Properties predicted by machine learning for real and hypothetical materials (not calculations):

crystal; symmetry; method; result
rhombohedral Na4BaBi2 intermetallic; R-3m; ML-r2SCAN+rVV10; mean linear thermal expansion at 300 K 28.9 ppm/K
hexagonal LaNbB4 (lanthanum niobium boride); P6/mmm; ML-r2SCAN, quasi-harmonic to first order; mean linear thermal expansion at 300 K by r2SCAN 6.1 10⁻⁶/K
orthorhombic BeNiAl3BO8; Pmc2_1; ML-r2SCAN; mean linear thermal expansion at 300 K 5.5 ppm/K
hexagonal Sc2Nb3In6Au3O7; P6_3mc; ML-r2SCAN; mean linear thermal expansion at 300 K 10.6 ppm/K